Formula	Space group	Theory	Absorptive part of the interband relative permittivity at 1 eV
orthorhombic TaCo12Sn3	Pmmm, No. 47	ML-r2SCAN	42.6
hexagonal LaCo3Ga2	P6/mmm, No. 191	ML-r2SCAN	36.6
ThSn3	Pm-3m	ML-r2SCAN	29.0
tetragonal LaCo2B2C	I4/mmm, No. 139	ML-r2SCAN	30.8
YWC2	Pnma	ML-r2SCAN	21.6
RuPtIn2	R-3m	ML-r2SCAN	25.4
tetragonal Pd5Pt4Ba4	I4/m, No. 87	ML-r2SCAN	21.9
tetragonal Ca2Y2Bi2S	I4/mmm, No. 139	ML-r2SCAN+rVV10	7.5
rhombohedral Ce11Cu26O34	R-3m, No. 166	ML-r2SCAN+U	1.16
orthorhombic Pd8BiAs2	Imm2, No. 44	ML-r2SCAN	39.8
RhEr9Al2	P3m1	ML-r2SCAN	40.2
monoclinic CuIn3Ga3Sn2	Pm, No. 6	ML-r2SCAN	90
triclinic Ba3LaNbAl2Ag	P1, No. 1	ML-r2SCAN	29.2
trigonal AlIr2O6	P-31m, No. 162	ML-r2SCAN+U	8.6
orthorhombic Ba3Ni3Ga8	Immm, No. 71	ML-r2SCAN	29.4
orthorhombic YNbGe4	Amm2, No. 38	ML-r2SCAN	31.6
tetragonal Sc6Rh3Se5S7	P4/mbm, No. 127	ML-r2SCAN	4.81
trigonal Ba2Zn6In	P-3m1, No. 164	ML-r2SCAN	46.0
rhombohedral YSc2C	R-3m, No. 166	ML-r2SCAN	23.2
Y4Ni2InGe4	C2/m	ML-r2SCAN	24.8
monoclinic Sr2MgTa3Ga11Rh3	Cm, No. 8	ML-r2SCAN	34.0
tetragonal Ta2RhPd	P4/mmm, No. 123	ML-r2SCAN	30.3
tetragonal Au5InBa	P4/mmm, No. 123	ML-r2SCAN	36.3
orthorhombic Sb5Cu2Si	Pbam, No. 55	ML-r2SCAN	51.0